Surrogate-model predictions for real and hypothetical materials

| Crystal | Space group | System | Method | Remark | Result |
|---|---|---|---|---|---|
| YZn on InP (110) | - | - | ML-r²SCAN with HSE06 band edges | this method failed a lab check | electron barrier 0.15 eV |
| monoclinic Cr₄HgSbTe₉ | Cm, #8 | - | ML-DFT-HSE06 | - | predicted band gap 0.00 eV |
| monoclinic Y₂Co₂Se₅ | C2/c, #15 | - | ML-r²SCAN, quasi-harmonic to first order | - | mean linear thermal expansion at 300 K by r2SCAN 11.6 10⁻⁶/K |
| monolayer InSe on Cd(0001) | - | - | ML-r²SCAN+rVV10 with HSE06 band edges | this method failed a lab check | electron barrier 0.05 eV |
| a-S-Se-Ge-Si (31 at.% Se, 19 at.% Ge and 7 at.% Si, balance S) | - | - | ML-r²SCAN with HSE06's shift | a learned potential made the glass; this method failed a lab check | predicted Tauc gap 2.05 eV |
| Ir2Al5 | Cccm | - | ML-DFT-r2SCAN | - | plasma frequency 3.44 eV |
| cubic YB₆ (111) on top of cubic K₂PtCl₆ (110) | - | - | ML-r²SCAN+rVV10 | this method failed a lab check | work of separation 0.59 J/m² |
| tetragonal La₂Pd₃ZnSi₄ | P-4m2, #115 | - | ML-DFT-r2SCAN | - | shear modulus 56 GPa |
| δ-Ni₂Si (100) on top of 4H SiC (11-20) | - | - | ML-r²SCAN+rVV10 | this method failed a lab check | work of separation 3.34 J/m² |
| NiSi₂ (110)/monolayer BiOI | - | - | ML-r²SCAN+rVV10 | - | unrelaxed work of separation 0.29 J/m² |
| BaTa2SO7 | Imm2 | - | ML-r²SCAN+U | without LO-TO splitting | top optical phonon 1014 cm-1 |
| Ce (111) coating on NaTaO₃ (010) | - | - | ML-r²SCAN+rVV10 with HSE06 band edges | - | electron barrier 0.05 eV |
| tetragonal NaInSi₂P₄ | I-4, #82 | Ag-for-Si substitution | an ML model of the study of a defect (r²SCAN, against HSE06's band edges) | further charges may be stable | defect's formation energy in mid-gap, under the growth that favours it 2.14 eV |
| rhombohedral NaAg₃S₂ | R-3m, #166 | for T = 300 K | ML-DFT-r2SCAN | - | isotopically pure lattice thermal conductivity 0.66 W/(m K) |
| Cd3MnTe4 | I-42m | (111) surface | ML-r²SCAN+rVV10 | - | ionization energy 5.41 eV |
| tetragonal Ir₂NbPd₉ | P4/mmm, #123 | - | ML-DFT-r2SCAN | - | bulk modulus 217 GPa |